Estimates from a network trained on simulations:

La₃Y₃Zn₂Ru₂ (Fmmm) was studied in ML-r²SCAN, where its interband contribution to ε2 at 2 eV equals 20.1. Zn9Co3Ni9PdPt2Au3 (P-6) was studied in ML-r²SCAN, where its interband contribution to ε2 at 2 eV equals 18.0. Within ML-r²SCAN, BaLa₃Sc₁₁Zn₂ (Immm) is found to have an interband contribution to ε2 at 2 eV of 18.5. Within ML-r²SCAN, Sr2RuZn3 (R-3m) is found to have an interband contribution to ε2 at 2 eV of 18.7. Within ML-r²SCAN, YAg₂Zn₄ (P4₂/mnm) is found to have an interband contribution to ε2 at 2 eV of 18.1. Sb₃As (R3m) was studied in ML-r2SCAN+rVV10, where its interband contribution to ε2 at 2 eV equals 39.6. Ag2AuSb (I4/mmm) was studied in ML-r²SCAN, where its interband contribution to ε2 at 2 eV equals 18.0. Mg₄Zr₃ScZn₃In (I4/mmm) was studied in ML-r²SCAN, where its interband contribution to ε2 at 2 eV equals 20.6. Within ML-r²SCAN, Y₂MgGeSe (P4/mmm) is found to have an interband contribution to ε2 at 2 eV of 11.3. Ba₂Au₃Al₄Ge₂ (C2/m) was studied in ML-r²SCAN, where its interband contribution to ε2 at 2 eV equals 15.1. Mg₈RhZn₂ (Immm) was studied in ML-r²SCAN, where its interband contribution to ε2 at 2 eV equals 25.2. Within ML-r²SCAN, Hf3NiGa2Ca3 (P-62m) is found to have an interband contribution to ε2 at 2 eV of 17.5. Within ML-r²SCAN, Th2Ta7Ni6Te (I4/mcm) is found to have an interband contribution to ε2 at 2 eV of 23.2. Fe₄Ge₃Bi (I4̄m2) was studied in ML-r²SCAN, where its interband contribution to ε2 at 2 eV equals 21.7. Ba₃Zn₇GaPd₁₀ (I4mm) was studied in ML-r²SCAN, where its interband contribution to ε2 at 2 eV equals 13.5. Within ML-r²SCAN, BaIrSn₂Ge (I4mm) is found to have an interband contribution to ε2 at 2 eV of 16.3. Sc₃Cr₂CoSb₆ (R3̄m) was studied in ML-r²SCAN, where its interband contribution to ε2 at 2 eV equals 17.4. Y₂Pd₄SnGe₃ (P4̄m2) was studied in ML-r²SCAN, where its interband contribution to ε2 at 2 eV equals 11.6. Mg₉TiZnAg₃ (Imm2) was studied in ML-r²SCAN, where its interband contribution to ε2 at 2 eV equals 22.7. Ti₄Co₂O (Fd3̄m) was studied in ML-r²SCAN, where its interband contribution to ε2 at 2 eV equals 22.2. Within ML-r²SCAN, Ag₂TaRh₃ (Cmmm) is found to have an interband contribution to ε2 at 2 eV of 26.2. Within ML-r²SCAN, ZnRuAs (P6̄2m) is found to have an interband contribution to ε2 at 2 eV of 18.1. Ag5Mg (Cmmm) was studied in ML-r²SCAN, where its interband contribution to ε2 at 2 eV equals 1.15. Y4BiRuRh2 (P-3m1) was studied in ML-r²SCAN, where its interband contribution to ε2 at 2 eV equals 13.6.